Machine-learning estimates, not calculations

Cu₂CdSiTe₄ (001) on an AgAlSe₂ (101) substrate | ML-estimated r2SCAN+rVV10 | work of separation: 0.45 J/m^2